crystal  space group  method  predicted bandgap energy [eV]
Hf3Mg11In6Bi2Sb6  Cmcm  ML-HSE06  0.00
mercury cadmium zinc telluride Hg2Cd2ZnTe5  Cm  ML-G0W0 with spin-orbit coupling  0.74
chromium magnesium tantalum oxide CrMg2TaO6  P-31c  ML-HSE06  4.46
Ag3(SbF6)Br2  C2/m  ML-HSE06  2.77
BPbSbO6  P42nm  ML-HSE06  1.99
Ca2Ge2AsP3  C2  ML-G0W0 with spin-orbit coupling  1.95
PaOS  P4/nmm  ML-HSE06  0.27
AgAlTe2 (silver aluminum telluride)  Ibam  ML-G0W0 with spin-orbit coupling  1.72
BeZn3Al4Sb4Te4  Pm  ML-HSE06  2.03
La3CoSn3  C2/m  ML-HSE06  0.00
Bi6Ge2As3S  C2/m  ML-HSE06  0.00
strontium zinc hafnium nitride SrZnHf2N4  Cmcm  ML-HSE06  1.62
strontium titanium thorium oxide SrTiTh2O7  C2  ML-HSE06  5.12
cadmium scandium tantalum oxide Cd2ScTaO6  C2/m  ML-HSE06  4.07
barium vanadium palladium fluoride Ba3V4PdF30  Cmce  ML-HSE06  3.59
Hg7Be7Se10S4  Cc  ML-HSE06  1.86